Machine-learning estimates, not calculations

According to ML-predicted HSE06 hybrid DFT, As migration by the interstitial mechanism in HfO2 in Pca21 (polar orthorhombic, charge 0) has a migration barrier of 1 eV.
At the ML-estimated HSE06 hybrid DFT level, the complex formed by an interstitial sodium atom and substitutional nitrogen on the oxygen site in argutite (germania) shows a pair binding energy (N_O⁺³ + Na_i⁺¹ ⇌ (N_O-Na_i)⁺⁴, isolated defects minus complex) of -0.66 eV.
According to ML-estimated HSE06 hybrid DFT, the complex formed by an interstitial copper atom and substitutional oxygen on the nitrogen site in wurtzite gallium(III) nitride in P6_3mc (remark: shallow levels aren't counted) has a (0/+2) CTL below the CBM of 0.83 eV.
According to ML-HSE06 hybrid DFT, the complex formed by a zinc interstitial and substitutional hafnium on the zinc site in zincite (zinc(II) oxide) has a pair binding energy (Hf_Zn⁺² + Zn_i⁺² + 2 e⁻ ⇌ (Hf_Zn-Zn_i)⁺², isolated defects minus complex) of -0.7 eV.
According to ML-HSE06 hybrid DFT, Hf on Zr's site next to interstitial Mn in monoclinic ZrO2 in P21/c has a pair binding energy (Hf_Zr⁰ + Mn_i⁺² ⇌ (Hf_Zr-Mn_i)⁺², isolated defects minus complex) of 0.05 eV.
According to ML-estimated HSE06 hybrid DFT, the complex formed by substitutional phosphorus on the silicon site and substitutional phosphorus on the oxygen site in quartz (silicon dioxide) in P3_221 has a pair binding energy (P_O⁻¹ + P_Si⁻¹ ⇌ (P_O-P_Si)⁻², isolated defects minus complex) of 0.76 eV.
According to ML-estimated HSE06 hybrid DFT, the complex formed by substitutional lithium on the tungsten site and substitutional fluorine on the sulfur site in 2H-tungsten disulphide in P6_3/mmc (remark: shallow levels aren't counted) has a (−2/−1) CTL above the VBM of 0.72 eV.
According to ML-predicted HSE06 hybrid DFT, C_i migration in diamond-cubic germanium in Fd-3m (singly negative) has a migration barrier of 0.65 eV.
At the ML-r2SCAN meta-GGA level, Vac_Si-mediated Cr_Si diffusion in diamond-cubic silicon in Fd-3m (singly positive) shows a migration barrier of 1.58 eV.
At the surrogate HSE06 hybrid DFT level, the complex formed by an oxygen vacancy defect and substitutional calcium on the indium site in c-indium(III) oxide shows a pair binding energy (Ca_In⁻¹ + Vac_O⁺² ⇌ (Ca_In-Vac_O)⁺¹, isolated defects minus complex) of 1.02 eV.
According to estimated r2SCAN meta-GGA, Ti migration by the vacancy mechanism in BAs in F-43m (zinc-blende, on B's site, paired with a vacancy of B, charge +1) has a migration barrier of 4.08 eV.
According to ML-HSE06 hybrid DFT, Vac_Ca-mediated Hf_Ca diffusion in fluorite-type calcium fluoride in Fm-3m (net charge 0) has a migration barrier of 2.52 eV.
At the estimated HSE06 hybrid DFT level, the complex formed by substitutional arsenic on the magnesium site and substitutional aluminum on the magnesium site in magnesia in Fm-3m shows a pair binding energy (Al_Mg⁺¹ + As_Mg⁺¹ ⇌ (Al_Mg-As_Mg)⁺², isolated defects minus complex) of -0.17 eV.
According to ML-HSE06 hybrid DFT, the complex formed by an interstitial iron atom and substitutional molybdenum on the aluminum site in corundum (aluminum oxide) has a pair binding energy (Mo_Al⁺² + Fe_i⁺² ⇌ (Mo_Al-Fe_i)⁺⁴, isolated defects minus complex) of -1.36 eV.
At the ML-HSE06 hybrid DFT level, the complex formed by substitutional molybdenum on the carbon site and substitutional aluminum on the silicon site in 4H-silicon carbide (remark: shallow levels aren't counted) shows a (0/+1) CTL above the VBM of 2.06 eV.
According to estimated HSE06 hybrid DFT, interstitial Cu next to interstitial N in zinc-blende GaAs in F-43m has a pair binding energy (Cu_i⁺¹ + N_i⁻¹ ⇌ (Cu_i-N_i)⁰, isolated defects minus complex) of 1.01 eV.
According to ML-estimated r2SCAN meta-GGA, Vac_Si-mediated Pt_Si diffusion in fluorite-type nickel disilicide in Fm-3m has a migration barrier of 1.83 eV.
According to ML-predicted HSE06 hybrid DFT, the complex formed by substitutional strontium on the tin site and substitutional calcium on the tin site in rutile stannic oxide in P4_2/mnm (remark: shallow levels aren't counted) has a (−1/0) CTL below the CBM of 1.49 eV.
According to ML-predicted HSE06 hybrid DFT, the complex formed by an interstitial fluorine atom and substitutional carbon on the oxygen site in anatase titania has a pair binding energy (C_O⁻² + F_i⁻¹ ⇌ (C_O-F_i)⁻³, isolated defects minus complex) of -0.02 eV.
At the surrogate HSE06 hybrid DFT level, the complex formed by substitutional zinc on the gallium site and substitutional cadmium on the gallium site in beta-gallium(III) oxide in C2/m shows a pair binding energy (Cd_Ga⁰ + Zn_Ga⁺¹ ⇌ (Cd_Ga-Zn_Ga)⁺¹, isolated defects minus complex) of 0.45 eV.
At the ML-predicted HSE06 hybrid DFT level, Mg on B's site next to a vacancy of B in h-BN in P63/mmc shows a pair binding energy (Mg_B⁰ + Vac_B⁻¹ ⇌ (Mg_B-Vac_B)⁻¹, isolated defects minus complex) of 3.23 eV.
According to ML-HSE06 hybrid DFT, the complex formed by an interstitial cobalt atom and an interstitial cobalt atom in zinc-blende ZnTe has a pair binding energy (Co_i⁰ + Co_i⁰ ⇌ (Co_i-Co_i)⁰, isolated defects minus complex) of 0.59 eV.
According to surrogate HSE06 hybrid DFT, the complex formed by substitutional tungsten on the zirconium site and substitutional strontium on the hafnium site in ordered Hf0.5Zr0.5O2 in Pc (ordered alloy) (remark: shallow levels aren't counted) has a (−5/−4) CTL above the VBM of 5.32 eV.
According to ML-predicted HSE06 hybrid DFT, Ga on C's site next to Si on C's site in C in Fd-3m (remark: shallow levels aren't counted) has a (0/+1) CTL above the VBM of 2.24 eV.